Machine-learning estimates, not calculations

{"formula": "SiC", "sg": "F-43m", "case": "interstitial arsenic diffusion, 3C, charge state 0", "xc": "ML-r2SCAN meta-GGA", "migration barrier [eV]": 1.75}